Machine-learning estimates, not calculations

Compound, Method, Remark, Work of separation [J/m²]
I4/mcm Ta2B(211) on I4/mcm Mo5Ge3(110), estimated r²SCAN+rVV10, -, 4.5
I4/mcm Fe2B(001) on I-42d CuBS2(101), estimated r²SCAN+rVV10, this method failed a lab check: work of separation, 2.26
Rh(001) on Zr-ended ZrB2(0001) (aluminium diboride structure), estimated r²SCAN+rVV10, "this method has passed no lab check, and failed one on pairs that react", 6.3
TiW(100) [Fd-3m] [bcc (100)]/YPt2(110) [Fd-3m] interface, estimated r²SCAN+rVV10, -, 4.21
La2O3(0001) [P-3m1]/BaTiO3(11-20) [R3m] interface, estimated r²SCAN+rVV10, -, 1.45
P63/mmc Ti(0001) on I4/mmm Tb2O2Te(103), estimated r²SCAN+rVV10, this method failed a lab check: work of separation, 2.25
Cr(111) [Im-3m]/BaWO4(101) [I4_1/a] interface, estimated r²SCAN+rVV10, this method failed a lab check: work of separation, 0.8
Ni3Se2(10-11) [R32]/KDyS2(10-14) [R-3m] interface, estimated r²SCAN+rVV10, this method failed a lab check: work of separation, 0.91
Sb2Te(0001) [P-3m1]/SnO2(110) [P4_2/mnm] interface, estimated r²SCAN+rVV10, this method failed a lab check: work of separation, 0.6
PrPt2(111) [Fd-3m]/SnO2(101) [P4_2/mnm] interface, estimated r²SCAN+rVV10, this method failed a lab check: work of separation, 3.67
Fm-3m Th(111) on Pnma ZrGe(010), estimated r²SCAN+rVV10, -, 2.61
InGaO3(11-20) [P6_3/mmc]/MgGeP2(001) [I-42d] interface, estimated r²SCAN+rVV10, -, 1.77
Ru(10-11) [P6_3/mmc]/PdCoO2(0001) [R-3m] interface, estimated r²SCAN+rVV10, -, 5.54
ScNi2(111) [Fd-3m]/VB2(10-12) [P6/mmm] interface, estimated r²SCAN+rVV10, -, 4.43
Pm-3n Mo3Si(100) on P6/mmm YSi2(11-20), estimated r²SCAN+rVV10, -, 3.38
TaO2(100) [P4_2/mnm]/Sb(0001) [R-3m] interface, estimated r²SCAN+rVV10, -, 0.25
Cmcm HfGe2(010) on P63/mmc Cr2AlC(0001), estimated r²SCAN+rVV10, -, 4.25
SiC(110) [F-43m]/LiAlGe(110) [F-43m] interface, estimated r²SCAN+rVV10, -, 2.43
I41/amd WB(001) on P-3m1 La2O3(01-11), estimated r²SCAN+rVV10, this method failed a lab check: work of separation, 1.31
Nb3Au(100) [Pm-3n]/CdF2(110) [Fm-3m] interface, estimated r²SCAN+rVV10, this method failed a lab check: work of separation, 2.35
LaRh2(100) [Fd-3m]/MgPd(111) [Pm-3m] interface, estimated r²SCAN+rVV10, -, 2.89
Au(001) deposited on Sr-ended SrHfO3(101), estimated r²SCAN+rVV10, this method failed a lab check: a work of adhesion's change between two substrates, 0.95
BP(111)B [F-43m]/SrMg2N2(0001) [P-3m1] interface, estimated r²SCAN+rVV10, -, 2.86
Fd-3m LaPt2(100) on Cmce CoGe2(111), estimated r²SCAN+rVV10, -, 2.57
AlSb(111)B [F-43m]/GeSe(100) [Pnma] interface, estimated r²SCAN+rVV10, -, 0.64
Pm-3m NdZn(100) on F-43m BN(110), estimated r²SCAN+rVV10, this method failed a lab check: work of separation, 1.66
I4/mmm Mn2Au(001) on P4/nmm NdSF(001), estimated r²SCAN+rVV10, this method failed a lab check: work of separation, 1.58
P4/mmm FePd(101) on P42/mnm MgSb2O6(101), estimated r²SCAN+rVV10, this method failed a lab check: work of separation, 1.93
HfO2(100) [P4_2/nmc]/CuInTe2(110) [I-42d] interface, estimated r²SCAN+rVV10, -, 0.63
Cmcm TiSi2(010) on Fd-3m LuRh2(100), estimated r²SCAN+rVV10, -, 4.73
Tc(0001) [P6_3/mmc]/Ag2O3(110) [Fdd2] interface, estimated r²SCAN+rVV10, this method failed a lab check: work of separation, 5.34
Pt2Ge3(100) [Pnma]/Ti3InN(100) [Pm-3m] interface, estimated r²SCAN+rVV10, -, 3.35